Machine-learning estimates, not calculations

4H-silicon carbide [#186], Fe(i)–W(Si) complex
functional: ML-estimated DFT-HSE06
binding energy (positive if they attract) (W_Si(0) + Fe_i(0) → W_Si–Fe_i(0)): 0.94 eV

m-hafnium oxide, La(Hf)–In(Hf) complex
functional: ML-DFT-HSE06
binding energy (positive if they attract) (between neutral defects): 1.25 eV

molybdenite (molybdenum disulfide) [#194], Na(Mo)–Cl(S) complex
functional: surrogate DFT-HSE06
binding energy (positive if they attract) (Cl_S(+1) + Na_Mo(-1) → Cl_S–Na_Mo(0)): 1.5 eV

bixbyite In2O3 [Ia-3], Ag on In's site next to Zn on In's site
functional: ML-DFT-HSE06
remark: shallow levels aren't counted
transition level below conduction band (-2/-3): 0.55 eV

rhombohedral perovskite lanthanum aluminate, Zr(Al)–S(O) complex
functional: ML-DFT-HSE06
binding energy (positive if they attract) (S_O(+6) + Zr_Al(+1) → S_O–Zr_Al(+7)): -0.82 eV

zinc-blende gallium arsenide [#216], Li(i)–H(i) complex
functional: ML-predicted DFT-HSE06
binding energy (positive if they attract) (between neutral defects): 1.69 eV

hafnium silicate (HfSiO4) [#141], H(i)–Mg(Si) complex
functional: ML-predicted DFT-HSE06
remark: shallow levels aren't counted
transition level above valence band (0/-1): 1.23 eV

ordered Hf0.5Zr0.5O2 [#7], O(i)–Be(Hf) complex, ordered alloy structure
functional: ML-DFT-HSE06
remark: shallow levels aren't counted
transition level above valence band (-2/-4): 2.72 eV

theta-alumina, Zn(Al)–Ca(Al) complex
functional: ML-DFT-HSE06
binding energy (positive if they attract) (Ca_Al(0) + Zn_Al(0) → Ca_Al–Zn_Al(0)): 0.48 eV

diamond cubic Si [Fd-3m], Zn on Si's site next to interstitial Fe
functional: ML-predicted DFT-HSE06
remark: shallow levels aren't counted
transition level below conduction band (+1/0): 0.99 eV

A-type lanthanum oxide, Si(O)–Mg(La) complex
functional: estimated DFT-HSE06
binding energy (positive if they attract) (Mg_La(-1) + Si_O(+2) → Mg_La–Si_O(+1)): 1.71 eV

ZB indium phosphide, Sn(In)–N(P) complex
functional: ML-estimated DFT-HSE06
binding energy (positive if they attract) (between neutral defects): 0 eV

h-BN [P63/mmc], Fe on B's site next to W on B's site
functional: ML-DFT-HSE06
remark: shallow levels aren't counted
transition level above valence band (+3/+2): 0.21 eV

wurtzite GaN [P63mc], interstitial Li next to interstitial N
functional: surrogate DFT-HSE06
binding energy (positive if they attract) (Fermi level at the valence band's top): -0.71 eV

cubic gallium phosphide, Ta(Ga)–F(P) complex
functional: ML-predicted DFT-HSE06
binding energy (positive if they attract) (F_P(0) + Ta_Ga(+1) → F_P–Ta_Ga(+1)): 1.01 eV

w-aluminum nitride, Li(i)–Hf(Al) complex
functional: estimated DFT-HSE06
binding energy (positive if they attract) (Hf_Al(0) + Li_i(-1) → Hf_Al–Li_i(-1)): 1.7 eV

monoclinic ZrO2 [P21/c], Hf on Zr's site next to interstitial Cr
functional: surrogate DFT-HSE06
binding energy (positive if they attract) (between neutral defects): 0.06 eV

quartz (silica) [#154], K(i)–Br(O) complex
functional: ML-estimated DFT-HSE06
binding energy (positive if they attract) (Br_O(-1) + K_i(+1) → Br_O–K_i(0)): 1.86 eV

diamond-cubic germanium, Ga(Ge)–Be(Ge) complex
functional: ML-predicted DFT-HSE06
binding energy (positive if they attract) (Fermi level at mid-gap): -0.81 eV

hcp cobalt [#194], V(Co)-mediated Y(Co) diffusion
functional: estimated DFT-r2SCAN
migration barrier: 1.33 eV

hcp ruthenium [#194], V(Ru)-mediated W(Ru) diffusion
functional: ML-predicted DFT-r2SCAN
migration barrier: 2.41 eV

periclase (magnesium oxide), Na(i)–H(i) complex
functional: estimated DFT-HSE06
binding energy (positive if they attract) (H_i(-1) + Na_i(+1) → H_i–Na_i(0)): 0.8 eV